Within ML-DD-r²SCANH with spin-orbit coupling, RbS4SnY (P2_1/c, No. 14) is found to have an excess of the smallest direct bandgap over the fundamental bandgap at the DD-r2SCANH level of 0.007 eV.

Within ML-DD-r²SCANH with spin-orbit coupling, HgBi2S4 (I-4) is found to have an excess of the smallest direct bandgap over the fundamental bandgap at the DD-r2SCANH level of 0.073 eV.